Machine-learning estimates, not calculations

| Crystal | Symmetry | Case | Method | Result |
|---|---|---|---|---|
| monoclinic HfO2 | P21/c | N_O substitutional defect adjacent to the Mn_Hf substitutional defect | ML-estimated HSE06 | defect-pair binding energy for Mn_Hf(0) + N_O(+3) → Mn_Hf–N_O(+3) 1.84 eV |
| wurtzite BeO | P63mc | P_Be-Zn_Be complex | ML-predicted HSE06 | fixed-charge binding energy for P_Be(+1) + Zn_Be(0) → P_Be–Zn_Be(+1) 0.16 eV |
| θ-Al2O3 | - | interstitial F atom as a nearest neighbour of the N-on-O substitution | surrogate HSE06 | binding energy of the +2 complex 2.91 eV |
| diamond | - | I on C's site next to Sn on C's site | estimated HSE06 | stabilization energy of the pair in I_C(+1) + Sn_C(0) → I_C–Sn_C(+1) -0.49 eV |
| HfZrO4 | Pc | B_Hf-C_Hf pair, an ordered alloy | surrogate HSE06 | pair binding energy (B_Hf(+1) + C_Hf(+3) → B_Hf–C_Hf(+4)) 1.33 eV |
| wurtzite GaN | P63mc | vacancy of Ga next to interstitial Li | surrogate HSE06 | reaction energy gain for v_Ga(0) + Li_i(+1) → v_Ga–Li_i(+1) 1.09 eV |
| bixbyite In2O3 | - | extra, interstitial Cu atom beside W replacing an In atom | ML-estimated HSE06 | binding energy (positive if they attract) (W_In(+3) + Cu_i(+1) → W_In–Cu_i(+4)) -0.92 eV |
| diamond cubic Si | Fd-3m | F at a site normally held by Si in the first coordination shell of Cr at an interstitial site | ML-estimated HSE06 | binding energy (positive if they attract) (F_Si(-1) + Cr_i(0) → F_Si–Cr_i(-1)) 2.03 eV |